Predictions of a model fitted to DFT for possibly hypothetical materials:

Task: estimate the ML-r²SCAN with hybrid band edges result for amorphous Ca0.7Zr0.3O1.3 on Si (remark: a learned potential made the glass; this method failed a lab check).
Answer: conduction-edge offset (Ca0.7Zr0.3O1.3 relative to Si) 1.4 eV

Q: What does ML-r²SCAN with hybrid band edges give for an a-Ti0.5Y0.5O1.27N0.32/Si gate stack (remark: a learned potential made the glass; this method failed a lab check)?
A: The conduction-edge offset (Ti0.5Y0.5O1.27N0.32 relative to Si) is 0.7 eV.

Q: What does ML-r²SCAN with hybrid band edges give for amorphous Si0.8Ta0.2O2.1 on 4H-SiC (remark: a learned potential made the glass; this method failed a lab check)?
A: The conduction-edge offset (Si0.8Ta0.2O2.1 relative to 4H-SiC) is 1.9 eV.

Task: estimate the ML-r²SCAN with hybrid band edges result for amorphous Ga0.9Y0.1O1.5 on GaN (remark: a learned potential made the glass; this method failed a lab check).
Answer: conduction-edge offset (Ga0.9Y0.1O1.5 relative to GaN) 0.5 eV

Q: What does ML-r²SCAN with hybrid band edges give for amorphous Zr1O0.8N0.8 on monolayer WSe2 (remark: a learned potential made the glass; this method failed a lab check)?
A: The conduction-edge offset (Zr1O0.8N0.8 relative to WSe2) is 0.6 eV.

Task: estimate the ML-r²SCAN with hybrid band edges result for an a-Hf2Ta2O9/Ge gate stack (remark: a learned potential made the glass; this method failed a lab check).
Answer: conduction-edge offset (Hf2Ta2O9 relative to Ge) 2.1 eV

Task: estimate the ML-r²SCAN with hybrid band edges result for an a-Al0.6Si0.4O1.24N0.31/4H-SiC gate stack (remark: a learned potential made the glass; this method failed a lab check).
Answer: conduction-edge offset (Al0.6Si0.4O1.24N0.31 relative to 4H-SiC) 1.4 eV

Task: estimate the ML-r²SCAN with hybrid band edges result for an a-Hf0.8Si0.2O2/monolayer MoTe2 gate stack (remark: a learned potential made the glass; this method failed a lab check).
Answer: conduction-edge offset (Hf0.8Si0.2O2 relative to MoTe2) 1.8 eV

Q: What does ML-r²SCAN with hybrid band edges give for amorphous Hf0.9In0.1O1.95 on monolayer WSe2 (remark: a learned potential made the glass; this method failed a lab check)?
A: The conduction-edge offset (Hf0.9In0.1O1.95 relative to WSe2) is 1.2 eV.

Task: estimate the ML-r²SCAN with hybrid band edges result for amorphous Ta2O5 on GaAs (remark: a learned potential made the glass; this method failed a lab check).
Answer: conduction-edge offset (Ta2O5 relative to GaAs) 1.1 eV

Q: What does ML-r²SCAN with hybrid band edges give for an a-Zr0.7Y0.3O1.85/4H-SiC gate stack (remark: a learned potential made the glass; this method failed a lab check)?
A: The conduction-edge offset (Zr0.7Y0.3O1.85 relative to 4H-SiC) is 0.3 eV.

Task: estimate the ML-r²SCAN with hybrid band edges result for amorphous Al1O0.33P0.78 on InGaP2 (remark: a learned potential made the glass; this method failed a lab check).
Answer: conduction-edge offset (Al1O0.33P0.78 relative to InGaP2) 1.1 eV

Task: estimate the ML-r²SCAN with hybrid band edges result for an a-Hf0.9Al0.1O1.95/In2AsP gate stack (remark: a learned potential made the glass; this method failed a lab check).
Answer: conduction-edge offset (Hf0.9Al0.1O1.95 relative to In2AsP) 3.1 eV

Task: estimate the ML-r²SCAN with hybrid band edges result for an a-Ca0.7Si0.3O1.3/GaN gate stack (remark: a learned potential made the glass; this method failed a lab check).
Answer: conduction-edge offset (Ca0.7Si0.3O1.3 relative to GaN) 2.1 eV

Q: What does ML-r²SCAN with hybrid band edges give for an a-Si0.6Al0.4O1.8/InSb gate stack (remark: a learned potential made the glass; this method failed a lab check)?
A: The conduction-edge offset (Si0.6Al0.4O1.8 relative to InSb) is 4.6 eV.

Q: What does ML-r²SCAN with hybrid band edges give for an a-Zr0.8Sn0.2O1.8/GaN gate stack (remark: a learned potential made the glass; this method failed a lab check)?
A: The conduction-edge offset (Zr0.8Sn0.2O1.8 relative to GaN) is 0.7 eV.

Task: estimate the ML-r²SCAN with hybrid band edges result for an a-N0.7Tb0.3O2.2/Si gate stack (remark: a learned potential made the glass; this method failed a lab check; 4f levels left out).
Answer: conduction-edge offset (N0.7Tb0.3O2.2 relative to Si) 1.6 eV

Task: estimate the ML-r²SCAN with hybrid band edges result for an a-Zr0.9La0.1O1.19N0.51/GaN gate stack (remark: a learned potential made the glass; this method failed a lab check).
Answer: conduction-edge offset (Zr0.9La0.1O1.19N0.51 relative to GaN) 0.7 eV

Q: What does ML-r²SCAN with hybrid band edges give for amorphous Ga2Zr2O7 on InGaAs2 (remark: a learned potential made the glass; this method failed a lab check)?
A: The conduction-edge offset (Ga2Zr2O7 relative to InGaAs2) is 2.1 eV.

Task: estimate the ML-r²SCAN with hybrid band edges result for amorphous Sc1Se1.09N0.27 on GaN (remark: a learned potential made the glass; this method failed a lab check).
Answer: conduction-edge offset (Sc1Se1.09N0.27 relative to GaN) 0.8 eV

Q: What does ML-r²SCAN with hybrid band edges give for an a-Be2Al2O5/GaN gate stack (remark: a learned potential made the glass; this method failed a lab check)?
A: The conduction-edge offset (Be2Al2O5 relative to GaN) is 2.8 eV.

Task: estimate the ML-r²SCAN with hybrid band edges result for amorphous Si0.7Sn0.3O2 on monolayer WSe2 (remark: a learned potential made the glass; this method failed a lab check).
Answer: conduction-edge offset (Si0.7Sn0.3O2 relative to WSe2) 0.1 eV

Q: What does ML-r²SCAN with hybrid band edges give for an a-Ta2Si2O9/4H-SiC gate stack (remark: a learned potential made the glass; this method failed a lab check)?
A: The conduction-edge offset (Ta2Si2O9 relative to 4H-SiC) is 1.0 eV.

Q: What does ML-r²SCAN with hybrid band edges give for an a-Y0.6Hf0.4O1.7/4H-SiC gate stack (remark: a learned potential made the glass; this method failed a lab check)?
A: The conduction-edge offset (Y0.6Hf0.4O1.7 relative to 4H-SiC) is 0.4 eV.